Machine-learning estimates, not calculations

compound & method & remark & work of separation W_sep [J m-2] \\
\hline
I4/mcm TiSb2(110) on P63mc MgTe(10-10) & surrogate r2SCAN+rVV10 & this method failed a lab check: work of separation & 0.66 \\
AlSb (100)/MgSe (100) junction & surrogate r2SCAN+rVV10 & - & 0.48 \\
Al-ended AlB₂ (0001) (aluminium diboride type) with an Au (111) overlayer & surrogate r2SCAN+rVV10 & this method has passed no lab check, and failed one on pairs that react & 3.05 \\
Ti₂InN (0001)/PrHg (110) junction & surrogate r2SCAN+rVV10 & - & 2.7 \\